## YSc3O6 [Ibca], (111) surface
ML-r²SCAN results
ionisation energy: 6.01 eV

## (22-1) TiZn2Ga2I2O12 surface [No. 8]
ML-r2SCAN+rVV10 results
ionisation energy: 6.75 eV

## (001) InSe surface [No. 12]
ML-r2SCAN+rVV10 results
ionisation energy: 5.63 eV

## (11-26) Li4OsH6 surface [No. 167]
ML-r2SCAN+D4 results
ionisation energy: 4.05 eV

## (12-1) C18H12Cl3OP surface [No. 2]
ML-r2SCAN+rVV10 results
ionisation energy: 5.90 eV

## RbSrI3 [Pnma], (101) surface
ML-r²SCAN results
ionisation energy: 6.11 eV

## (001) Zn3As4Pd3O15 surface [No. 19]
ML-r²SCAN results
ionisation energy: 6.41 eV

## Zr3TeO8 [Pc], (010) surface
ML-r²SCAN results
ionisation energy: 6.36 eV

## C18H14O4S3 [P21], (001) surface
ML-r²SCAN results
ionisation energy: 5.12 eV

## (10-10) Rb3CuO surface [No. 194]
ML-r²SCAN results
ionisation energy: 2.30 eV

## AlIrV2O8 [C2/m], (20-1) surface
ML-r2SCAN+U results
ionisation energy: 6.75 eV

## (231) Sr2Bi2O5 surface [No. 46]
ML-r²SCAN results
ionisation energy: 4.23 eV

## (112) KCaInF6 surface [No. 63]
ML-r²SCAN results
ionisation energy: 8.26 eV

## (010) Ca4P2O surface [No. 26]
ML-r2SCAN+rVV10 results
ionisation energy: 2.98 eV

## (11-1) Ca2Al6Ge5O21 surface [No. 4]
ML-r2SCAN+rVV10 results
ionisation energy: 6.89 eV

## (001) HgCdBr3 surface [No. 12]
ML-r²SCAN results
ionisation energy: 6.91 eV

## (110) MgV2O6 surface [No. 15]
ML-r2SCAN+U+rVV10 results
ionisation energy: 8.85 eV

## (103) ordered Ga0.5Sc0.5N surface [No. 115]
ML-r²SCAN results
ionisation energy: 4.36 eV

## TaNbO2N2 [C2/m], (001) surface
ML-r²SCAN results
ionisation energy: 6.66 eV

## (001) K10NaAgI12 surface [No. 25]
ML-r2SCAN+rVV10 results
ionisation energy: 5.37 eV

## (001) LiHgSBr surface [No. 51]
ML-r2SCAN+rVV10 results
ionisation energy: 6.60 eV

## (11-1) Rb2CrO3 surface [No. 15]
ML-r2SCAN+rVV10 results
ionisation energy: 2.07 eV

## Na10Mg3Pd2F20 [P-42m], (100) surface
ML-r²SCAN results
ionisation energy: 5.62 eV

## (101) Cs2Al2Si3O10 surface [No. 14]
ML-r2SCAN+U+rVV10 results
ionisation energy: 5.49 eV